Compound & Symmetry & Case & Method & Ionization energy [eV] \\
\hline
copper niobium oxide CuNbO4 & Imma & (001) surface plane, from the bulk band edges & ML-HSE06 & 8.74 \\
lithium gadolinium phosphide Li3GdP2 & P-3m1 & (01-11) surface plane, from the bulk band edges & ML-r2SCAN & 3.40 \\
CuAl3P2Se2 & P-4m2 & (001) surface, from the bulk band edges & ML-r2SCAN & 5.01 \\
Sr2BN2Cl & P21/m & (10-1) surface, from the bulk band edges & ML-r2SCAN & 3.98 \\
SrNb6O16 & Cm & (110) surface, from the bulk band edges & ML-HSE06 & 7.29 \\
(001) titania surface & P21/c & from the bulk band edges & ML-r2SCAN & 7.80 \\
(10-1) C4H9ClO2S surface & P21/c & from the bulk band edges & ML-HSE06 & 6.90 \\
(001) trihafnium tetranitride surface & C2/m & from the bulk band edges & ML-r2SCAN & 5.47 \\
SrHfSe3 & Pnma & (001) surface, from the bulk band edges & ML-HSE06 & 5.70 \\
lanthanum chromium selenide LaCrSe3 & Pnma & (010) surface plane, from the bulk band edges & ML-r2SCAN & 4.89 \\
(10-1) Ti2GaNiAs2O12 surface & P-1 & from the bulk band edges & ML-HSE06 & 8.41 \\
(11-1) Cr(TeO4)F surface & C2/c & from the bulk band edges & ML-HSE06 & 8.37 \\